cubic Al7 Cu24 Sc1 (Pm-3m, No. 221), (110) surface plane by ML-DFT (r2SCAN) → surface energy σ 1.69 J/m^2
orthorhombic Mg1 Pd1 U1 (Pnma, No. 62), (101) surface plane by ML-DFT (r2SCAN) → work function φ 3.30 eV
La3Cu2Au (P-3m1) by ML-DFT (r2SCAN) → enthalpy of formation -0.36 eV per atom
CuZn(110)/rock salt-type TiC(001) by ML-r2SCAN+rVV10 (remark: this method failed a lab check) → W_sep 2.17 J/m^2
SrSn2O3 (Pnma), (010) surface, from the bulk band edges by ML-r2SCAN+rVV10 → ionization energy 5.11 eV
monoclinic Au1 Cu1 I6 Rb2 (C2/m, No. 12) by ML-r2SCAN and r2SCAN+rVV10 → electronic dielectric constant 9.3
NbRu(101)/MoSe2(0001) by ML-r2SCAN+rVV10 (remark: this method failed a lab check) → W_sep 1.37 J/m^2
amorphous SiCNH (atomic ratio Si:C:N:H = 28:10:29:33, density 2.212 g/cm³) by ML-DFT (r2SCAN) (remark: a learned potential made the glass) → static relative permittivity 6.09
amorphous In0.5Zn0.33Si0.17O1.42 by ML-DFT (r2SCAN) (remark: a learned potential made the glass) → static relative permittivity 13.0
cubic Pb3 S4 Tm1 (Pm-3n, No. 223) by ML-DFT (r2SCAN) → electrical resistivity at 300 K 84 uOhm cm
Li2PdO2(001)/BeS(110) by ML-r2SCAN+rVV10 (remark: this method failed a lab check) → W_sep 0.39 J/m^2
La3Ir on amorphous HfO2 by ML-DFT (r2SCAN) (remark: a learned potential made the glass; this method failed a lab check) → eWF 3.28 eV
cubic Cu4 La1 Pd1 (F-43m, No. 216), (La_Pd + Pd_La) defect complex, charge: 0 by ML-DFT (r2SCAN) → energy cost of swapping two nearby atoms 1.46 eV
interface of ZnCdSe (Zn content 25%) with InAsSb (Sb content 12.5%) on a (001) GaSb substrate by ML-HSE06 with spin–orbit coupling (remark: this method failed a lab check) → valence-band offset (Zn0.25Cd0.75Se minus InAs0.875Sb0.125) -0.87 eV
cubic copper (Fm-3m, No. 225), isolated Ge solute atom by ML-DFT (r2SCAN) → solution energy E_sol (elemental solute reference) 0.05 eV
ZrB2(10-11)/WSe2(0001) Schottky contact by ML-r2SCAN+rVV10 with HSE06 band edges (remark: this method failed a lab check) → n-SBH 0.43 eV
DyIrSi (Pnma) by ML-DFT (r2SCAN) → electrical resistivity at 300 K 58 uOhm cm
orthorhombic Ca2 Co1 Pt1 Rh1 (Imm2, No. 44), (110) surface plane by ML-DFT (r2SCAN) → surface energy σ 1.18 J/m^2
MgAl4Te6Rh2 (P2221) by ML-HSEsol → estimated VBM–CBM gap 1.17 eV
interface of LaScO3 with CaTiO3 on a (001) SrTiO3 substrate by an ML model of a dielectric-dependent hybrid with spin–orbit coupling (remark: this method failed a lab check) → conduction-band offset (CaTiO3 minus LaScO3) -2.46 eV
hexagonal S16 Sm3 Tm9 (P-6, No. 174) by ML-DFT (r2SCAN) → electrical resistivity at 300 K 82 uOhm cm
monoclinic Br1 Ge12 H9 O8 Sn2 (P2_1, No. 4) by ML-r2SCAN+rVV10 → hole mass 1.53 mₑ
Tc4N2H (P-3m1), (0001) surface by ML-DFT (r2SCAN) → surface energy σ 1.47 J/m^2
amorphous W0.46Ta0.4Ti0.14O2.66 by ML-DFT (r2SCAN) (remark: a learned potential made the glass) → static relative permittivity 15.3
Cu with H in solid solution (750 K) by ML-DFT (r2SCAN) → segregation free energy at grain boundaries (ΔF_seg) -0.20 eV
triclinic Al4 Bi3 Sn4 (P-1, No. 2) by ML-r2SCAN+rVV10 → Drude plasma frequency 5.39 eV
monoclinic Ba2 N2 Te1 (C2/m, No. 12), (11-1) surface plane, from the bulk band edges by ML-DFT (r2SCAN) → ionization energy 2.80 eV
SrSeS2 (P-421m), (211) surface by ML-r2SCAN+rVV10 → surface energy σ 0.59 J/m^2
monoclinic Bi1 Cl1 I2 Re3 S1 W2 (C2, No. 5), (001) surface plane by ML-DFT (r2SCAN) → surface energy σ 0.03 J/m^2
Fe4N(110)/Pb2O3(10-1) Schottky contact by ML-r2SCAN+rVV10 with HSE06 band edges (remark: this method failed a lab check) → n-SBH 0.38 eV
Cu(111)/Ca4Sb2O(001) Schottky contact by ML-r2SCAN+rVV10 with HSE06 band edges (remark: this method failed a lab check) → n-SBH 0.28 eV
hexagonal Al1 Nb1 Ni6 (P6_3/mmc, No. 194) by ML-DFT (r2SCAN) → shear elastic modulus 106 GPa